YSiS3 (P21/c)
functional: ML-r2SCAN
hole polaron mass: 2.16 m_e

MnI (#63)
functional: ML-r2SCAN+rVV10 and r2SCAN
hole polaron mass: 1.69 m_e